A fitted model's guesses for known or invented materials (not first-principles results):

When Cs2PtSe12 (P213) is calculated with ML-HSE06 hybrid DFT, the estimated electronic band gap is 1.89 eV. We ran ML-HSE06 hybrid DFT on MnHf$_2$Se$_6$ (C2/m, No. 12) and found that its estimated electronic band gap is 0.05 eV. We ran ML-HSE06 hybrid DFT on K$_2$SnPd$_2$S$_4$ (Fmmm, No. 69) and found that its estimated electronic band gap is 2.02 eV. When Ag$_2$GeSe$_2$S (Cmc2$_1$, No. 36) is calculated with ML-HSE06+D3, the estimated electronic band gap is 1.22 eV. When TlCoS$_3$ (Pbcm, No. 57) is calculated with an ML model of an optimally tuned hybrid with spin-orbit coupling, the estimated electronic band gap is 0.92 eV. We ran ML-HSE06 hybrid DFT on Cs$_2$NaTiCoF$_9$ (Immm, No. 71) and found that its estimated electronic band gap is 3.99 eV. We ran ML-HSE06 hybrid DFT on Ba7Ra8Au5O23 (C2/c) and found that its estimated electronic band gap is 2.13 eV. When Sr₂DyPO₆ (C2/m) is calculated with ML-HSE06 hybrid DFT (remark: 4f levels left out), the estimated electronic band gap is 6.32 eV.